Estimates, from a fitted model

For each compound: ML-estimated thermal conductivity [W/(m K)]; ML-estimated formation enthalpy [eV per atom]; ML-estimated bulk modulus [gigapascals]
AgCsI2 0.262, -1.07, 13.6
KDy(WO4)2 2.89, -2.71, 111
ZrCd2Bi2 (P-3m1) 5.7, -0.25, 49.2
Na2O5 2.09, -0.77, 22.9
SrCuBiS3Cl 0.58, -1.12, 43.1
ZnSe1.11S0.89 1.96, -0.53, 75
Rb3Zn6Sb5 1.22, -0.36, 31.7
Sr0.2Eu1.8GeSe4 0.94, -1.49, 39.4
CsSn2BF12 1.56, -2.87, 15.5
Te0.8Se0.2H6 1.77, 0.19, 7.6
AlCdSbTe 3.69, -0.39, 50
BaSnS3 1.02, -1.36, 53
FeAs2Se4 2.25, -0.23, 29.1
Mg2C 20.3, -0.06, 98
CeAgTe2 0.97, -1.15, 47.1
Ce3Sb4Pd4 1.69, -1.05, 86